Properties predicted by machine learning for materials that may not exist.

Within ML-HSE06 hybrid DFT, Rh₂Sc₉S₁₃ (P4/nmm) is found to have a predicted bandgap of 0.00 eV.
Within ML-DD-r2SCANH with spin-orbit coupling, Ti₂CrLi₂S₆ (C2/m) is found to have a predicted bandgap of 1.07 eV.
In₁₄YSiGe₇Te₃₁ (P4mm) was studied in ML-HSE06 hybrid DFT, where its predicted bandgap equals 0.00 eV.
Sc₂SSe₂ (R-3m) was studied in ML-HSE06+D3, where its predicted bandgap equals 1.61 eV.
Within ML-HSE06 hybrid DFT, Y11FeF36 (C2) is found to have a predicted bandgap of 5.30 eV.
Ta₂ZrCaO₈ (I-4m2) was studied in ML-HSE06 hybrid DFT, where its predicted bandgap equals 4.89 eV.
WTi₃N₄ (I-43m) was studied in ML-HSE06 hybrid DFT, where its predicted bandgap equals 0.00 eV.
MgSmSi (P6₃/mmc) was studied in ML-HSE06 hybrid DFT (remark: 4f levels left out), where its predicted bandgap equals 0.00 eV.
Within ML-HSE06 hybrid DFT, CdHgAs₄O₁₂ (C2/m) is found to have a predicted bandgap of 3.03 eV.
AlTi4Si2AsO16 (Cmmm) was studied in ML-HSE06 hybrid DFT, where its predicted bandgap equals 2.95 eV.
MgSiCl₃F₉ (P4/mnc) was studied in ML-DD-RSH-CAM with spin-orbit coupling, where its predicted bandgap equals 8.13 eV.
Within ML-G0W0 with spin-orbit coupling, InCd₄RbPo₂Se₄ (P2₁/c) is found to have a predicted bandgap of 1.43 eV.